## IrCaGe2 [Cmcm, no. 63]
ML-GGA-PBEsol results
electrical resistivity at 300 K: 28 μΩ-cm

## IrCo4Fe [P-6m2, no. 187]
ML-PBEsol + spin-orbit coupling results
electrical resistivity at 300 K: 13 μΩ-cm

## Pt3P4 [R32]
ML-r2SCAN meta-GGA results
electrical resistivity at 300 K: 26 μΩ-cm

## Ti2NH2 [P-31m, no. 162]
ML-r2SCAN meta-GGA results
electrical resistivity at 300 K: 21 μΩ-cm

## NiAl2BeTa2 [P6_3/mmc, no. 194]
ML-r2SCAN meta-GGA results
electrical resistivity at 300 K: 32 μΩ-cm

## Mn3AlCo3B5Ir2 [Cmmm, no. 65]
ML-GGA-PBEsol results
electrical resistivity at 300 K: 44 μΩ-cm

## In3Ni5 [R-3m, no. 166]
ML-r2SCAN meta-GGA results
electrical resistivity at 300 K: 14 μΩ-cm

## Ni5NbTaHf10C5 [C2/m, no. 12]
ML-r2SCAN meta-GGA results
electrical resistivity at 300 K: 74 μΩ-cm

## Y4SiTe3 [Cmmm, no. 65]
ML-r2SCAN meta-GGA results
electrical resistivity at 300 K: 31 μΩ-cm

## Cr7P4 [C2/m, no. 12]
ML-GGA-PBEsol results
electrical resistivity at 300 K: 169 μΩ-cm

## Mo2MnTm [P2_12_12, no. 18]
ML-r2SCAN meta-GGA results
electrical resistivity at 300 K: 86 μΩ-cm

## TlZr2AsS2 [R-3m]
ML-PBEsol + spin-orbit coupling results
electrical resistivity at 300 K: 64 μΩ-cm

## Bi3Au2Ag4 [C2/m, no. 12]
ML-r2SCAN meta-GGA results
electrical resistivity at 300 K: 29 μΩ-cm

## DyScN [P-6m2, no. 187]
ML-r2SCAN meta-GGA results
electrical resistivity at 300 K: 44 μΩ-cm

## Ba2TiC3 [P-3m1, no. 164]
ML-GGA-PBEsol results
electrical resistivity at 300 K: 63 μΩ-cm

## GaZnSrBa [R3m, no. 160]
ML-r2SCAN meta-GGA results
electrical resistivity at 300 K: 72 μΩ-cm